According to ML-r²SCAN, tetragonal Ga2Ni (P4/mmm) has an orientation-averaged linear expansion coefficient α(300 K) of 13.9 ppm/°C.